Estimates, from a fitted model

For each compound: ML-estimated highest optical phonon frequency [cm⁻¹]; ML-estimated Debye temperature θ_D [kelvins]; ML-estimated enthalpy of formation from the elements [eV/atom]
TaFeMoS7 (space group P-1): 480 241 -0.76
Eu2SiSnS5: 490 244 -1.49
Ta3Rh0.9Ag0.1 (space group Pm-3n): 270 310 -0.28
ReHO4: 1900 215 -1.43
Na2GdCo2C3: 1100 338 -0.12
Cs2LiCuC6N6: 2300 214 -0.12
Ge2H2O3: 2100 281 -1.19
Ga3AsP2: 370 402 -0.48
Pr2ZnIrO6: 650 352 -2.51
NaBr3Cl4: 380 139 -0.56
KWO4: 1000 239 -2.21
InSe0.99S0.01I: 260 134 -0.62
BaGa2Te4: 230 167 -0.92
CsCaAl2GeH5: 1400 304 -0.33
Rb4CaC2I8: 640 113 -1.06
YbBi3: 120 130 -0.49